GaAs0.875Sb0.125/Al0.5Ga0.5As on MgSe(110) by ML-HSE06 + spin-orbit coupling (remark: this method failed a lab check) -> conduction-band edge of the second layer above that of the first layer 0.5 eV
a-Se₀.₅₉W₀.₂₄Sn₀.₁₇ by ML-r2SCAN+rVV10 (remark: a learned potential made the glass) -> mass density 6.8 g cm⁻³
Ag2MgSiS4 (I-42m), (001) surface by ML-r2SCAN -> valence band maximum below the vacuum level 5.2 eV
Ge (110) contacted by LaH₂ by ML-r2SCAN -> interfacial energy γ -0.2 J m⁻²
PdLi₂O₃ (C2/m) by ML-PBEsol+U -> high-frequency dielectric constant ε_∞ 7.1
In₃Rh₄Sc (Im3̄m), neutral In vacancy, In-rich conditions by ML-r2SCAN -> formation enthalpy 2.1 eV
Ga₅Zn₄KS₁₂ (P1) by ML-r2SCAN -> estimated VBM–CBM gap 2.8 eV
VAgRu4O8 (Fd-3m), neutral V vacancy, V-rich by ML-r2SCAN+U -> formation enthalpy 5.2 eV
ScB₃O₆ (P6₃/m) by ML-r2SCAN -> K_0 37 GPa
YInO₃/AgTaO₃ interface, (001) orientation, at the in-plane lattice constant of SrZr₀.₅Ti₀.₅O₃ by an ML model of a dielectric-dependent hybrid + spin-orbit coupling (remark: this method failed a lab check) -> conduction-band edge of the second layer above that of the first layer -1.1 eV
amorphous Zr69Nb31 by ML-r2SCAN (remark: a learned potential made the glass) -> ΔE_form 0.2 eV per atom
Ni₂Na₃GeO₆ (C2/m) by ML-r2SCAN+U -> plasma energy 0.9 eV
Si (001) contacted by PdH by ML-r2SCAN with HSE06 band edges (remark: this method failed a lab check) -> n-SBH 0.6 eV
CaWO₄ (001) [I4₁/a] grown on SiO₂ (001) [I4̄2d] by ML-r2SCAN+rVV10 with HSE06 band edges -> valence-band edge of the film above that of the substrate 0.5 eV
monolayer ZrS2 on As(0001) by ML-r2SCAN+rVV10 with HSE06 band edges (remark: this method failed a lab check) -> n-SBH 0.3 eV
monolayer GeSe on ZrC(100) by ML-r2SCAN+rVV10 with HSE06 band edges (remark: this method failed a lab check) -> n-SBH 1.1 eV
AlMoMn₂ (Fm3̄m) by ML-r2SCAN -> estimated VBM–CBM gap 0.0 eV
Cs3TaAs8 (C2), (31-1) surface by ML-r2SCAN+rVV10 -> surface formation energy 0.2 J m⁻²
CaBi2ZrS6 (P21/m), at 300 K by ML-r2SCAN -> phonon thermal conductivity of the isotopically pure crystal 1.6 W/m-K
CuCoHf₂Ge₂ (P3m1) by ML-r2SCAN -> estimated VBM–CBM gap 0.0 eV
solid solution of potassium in molybdenum at a temperature of 850 K by ML-r2SCAN -> GB segregation free energy -2.2 eV
Sr₂B₂O₅ (001) [P2₁/c] grown on Ag₂BaS₂ (0001) [P3̄m1] by ML-r2SCAN+rVV10 with HSE06 band edges -> valence-band edge of the film above that of the substrate -1.7 eV
Co₃Al (P6₃/mmc), pair of Co_Al and Al_Co antisite defects, charge: 0 by ML-r2SCAN -> close anti-site pair energy 0.3 eV
amorphous SiO2/HfO2 with an oxide layer of 75% Dy and 25% Y by ML-r2SCAN (remark: a learned potential made the glass; this method failed a lab check; the HfO2 is largely crystalline) -> threshold voltage shift -0.39 V